Approximate values from a learned model (not first-principles results).

CaLuBe4Ga3GeO13 in P6_3mc, neutral V_O center, O-rich
functional: ML-r²SCAN+rVV10
defect formation energy: 5.19 eV

RbKZrO3 in C2/c, neutral O vacancy, O-rich
functional: ML-r2SCAN meta-GGA
defect formation energy: 6.27 eV

Ra2GeSO6 in Fm-3m, neutral V_O center, O-rich
functional: ML-r2SCAN meta-GGA
defect formation energy: 2.31 eV

Ti3ON in R3c, neutral V_N center, N-rich
functional: ML-r2SCAN meta-GGA
defect formation energy: 3.61 eV

LaMg2In2GaPd in P4_2/mnm, neutral V_Pd center, Pd-rich
functional: ML-r2SCAN meta-GGA
defect formation energy: 2.25 eV

Zr3GeO8 in P-43m, neutral V_Zr center, Zr-rich
functional: ML-r2SCAN meta-GGA
defect formation energy: 16.15 eV

TiSi5N8 in P-6, neutral V_N center, N-rich
functional: ML-r2SCAN meta-GGA
defect formation energy: 3.81 eV

CdInPS in R3m, neutral V_S center, S-rich
functional: ML-r²SCAN+rVV10
defect formation energy: 3.07 eV

LiNdGeO4 in Pbcn, neutral V_O center, O-rich
functional: ML-HSE06 hybrid DFT
defect formation energy: 4.04 eV

La3SbHO2Cl in P4/nmm, neutral V_Cl center, Cl-rich
functional: ML-r2SCAN meta-GGA
defect formation energy: 4.49 eV

Au2GeSb3 in R-3, neutral Ge vacancy, Ge-rich
functional: ML-r²SCAN+rVV10
defect formation energy: 0.94 eV

Pd5SbSi in P4/mmm, neutral Sb vacancy, Sb-rich
functional: ML-r2SCAN meta-GGA
defect formation energy: 1.91 eV

ScCrO4Cl in C2/m, neutral V_O center, O-rich
functional: ML-r²SCAN+rVV10
defect formation energy: 3.18 eV

V2SnO4 in Pnma, neutral Sn vacancy, Sn-rich
functional: ML-r²SCAN+U
defect formation energy: 0.58 eV

Sr6Ge2NS in P2_1/c, neutral V_N center, N-rich
functional: ML-r2SCAN meta-GGA
defect formation energy: 1.40 eV

Mg4HfN4 in P-1, neutral V_Hf center, Hf-rich
functional: ML-r2SCAN meta-GGA
defect formation energy: 9.51 eV

CaZr2ON2 in P4/nmm, neutral V_O center, O-rich
functional: ML-r2SCAN meta-GGA
defect formation energy: 6.04 eV

scandium monosilicide in Cmcm, neutral V_Sc center, Sc-rich
functional: ML-r2SCAN meta-GGA
defect formation energy: 3.41 eV

Cu2ScAlO4 in Pbcn, neutral V_Al center, Al-rich
functional: ML-r2SCAN meta-GGA
defect formation energy: 8.51 eV

YPd2Pt10 in Fmmm, neutral V_Pt center, Pt-rich
functional: ML-r2SCAN meta-GGA
defect formation energy: 0.54 eV

Fe2Al3Ti5N10 in P3m1, neutral V_N center, N-rich
functional: ML-r2SCAN meta-GGA
defect formation energy: 1.47 eV

SrMg2Pd in Cmcm, neutral V_Mg center, Mg-rich
functional: ML-r2SCAN meta-GGA
defect formation energy: 1.23 eV

BaMn3S4 in P2_1/m, neutral V_Mn center, Mn-rich
functional: ML-r2SCAN meta-GGA
defect formation energy: 2.68 eV

STO in P2_1/c, neutral V_O center, O-rich
functional: ML-r2SCAN meta-GGA
defect formation energy: 5.99 eV

γ-K5YbMo4O16, neutral V_O center, O-rich
functional: ML-r2SCAN meta-GGA
defect formation energy: 2.61 eV

Hf5RhSe2 in I4/mcm, neutral V_Hf center, Hf-rich
functional: ML-DFT-LDA
defect formation energy: 1.47 eV

Ca3TeS6 in R-3, neutral V_S center, S-rich
functional: ML-r²SCAN+rVV10
defect formation energy: 1.14 eV

CaLaN in Pbcm, neutral V_N center, N-rich
functional: ML-r²SCAN+rVV10
defect formation energy: 3.63 eV

Cd7SnP16 in P1, neutral V_P center, P-rich
functional: ML-r²SCAN+rVV10
defect formation energy: 1.56 eV

BaGeO3 in P212121, neutral O vacancy, O-rich
functional: ML-r2SCAN meta-GGA
defect formation energy: 3.34 eV

TiZn9Te3Se6S2 in Pm, neutral V_Se center, Se-rich
functional: ML-r²SCAN+rVV10
defect formation energy: 3.66 eV

Ag2CdCo in P4/mmm, neutral Co vacancy, Co-rich
functional: ML-r²SCAN+rVV10
defect formation energy: 0.42 eV